Output of a DFT surrogate for materials that may not exist (not first-principles results).

ML-r2SCAN+rVV10 run on Mo (110)/WO2 (111) (remark: this method failed a lab check) finished: work of adhesion (at most twice the metal's surface energy) = 2.79 J/m²
ML-r2SCAN+rVV10 run on Nb (110)/V-terminated V3Si (001) (remark: this method failed a lab check) finished: work of adhesion (at most twice the metal's surface energy) = 4.49 J/m²
ML-r2SCAN+rVV10 run on Cu3Au (111)/W2C (101) (remark: this method failed a lab check) finished: work of adhesion (at most twice the metal's surface energy) = 3.26 J/m²
ML-r2SCAN+rVV10 run on Tl (0001)/Ta3N5 (110) (remark: this method failed a lab check) finished: work of adhesion (at most twice the metal's surface energy) = 0.73 J/m²
ML-r2SCAN+rVV10 run on Pb (111)/ThO2 (111) (remark: this method failed a lab check) finished: work of adhesion (at most twice the metal's surface energy) = 0.450 J/m²
ML-r2SCAN+rVV10 run on Pb(001) on ZnWO4(010) (wolframite structure) (remark: this method failed a lab check) finished: work of adhesion (at most twice the metal's surface energy) = 0.393 J/m²
ML-r2SCAN+rVV10 run on La (111)/Ni2B (101) (remark: this method failed a lab check) finished: work of adhesion (at most twice the metal's surface energy) = 1.70 J/m²
ML-r2SCAN+rVV10 run on Ni(111) on PtSi(210) (MnP structure) (remark: this method failed a lab check) finished: work of adhesion (at most twice the metal's surface energy) = 3.35 J/m²
ML-r2SCAN+rVV10 run on NiAl (110)/Sr-terminated SrSnO3 (010) (remark: this method failed a lab check) finished: work of adhesion (at most twice the metal's surface energy) = 1.00 J/m²
ML-r2SCAN+rVV10 run on Mg(0001) on KCl(001) (rock salt structure) (remark: this method failed a lab check) finished: work of adhesion (at most twice the metal's surface energy) = 0.199 J/m²
ML-r2SCAN+rVV10 run on CuAu (101)/Sr-terminated SrSnO3 (010) (remark: this method failed a lab check) finished: work of adhesion (at most twice the metal's surface energy) = 0.84 J/m²
ML-r2SCAN+rVV10 run on Rh (001)/MoC (10−10) (remark: this method failed a lab check) finished: work of adhesion (at most twice the metal's surface energy) = 5.6 J/m²